Read every value below as a machine-learned estimate of what the stated method would give, not as a calculation or measurement. Some random noise has been added.

Estimated E_bind for neutral defects (isolated defects minus complex) for a defect pair of O-site H and the Ni interstitial in cubic In2O3 (estimated HSE): about 1.95 eV.
According to estimated HSE, the association energy for neutral defects (energy cost of separating the pair) for a substitutional yttrium impurity at the calcium site paired with an interstitial carbon atom (Y_Ca–C_i) in calcium fluoride (Fm-3m) equals 4.59 eV.
For the C–In complex (C(N)–In(Ga)) in wurtzite GaN, the estimated HSE binding energy (positive if they attract) (between neutral defects) is 0.6 eV.
The estimated HSE number for the binding energy (positive if they attract) (between neutral defects) of the ruthenium interstitial adjacent to the sulfur interstitial in zincblende GaAs is 1.0 eV.
We report the estimated HSE complex binding energy (energy cost of separating the pair) for neutral defects for the Cu–Sb complex (Cu_{i}–Sb_{Sn}) in α-tin monoxide (P4/nmm) as -0.3 eV.
For the F–Te complex (F_i–Te_S) in cubic ZnS, we find the estimated HSE binding energy (neutral pair from neutral constituents, isolated defects minus complex) to be 0.7 eV.
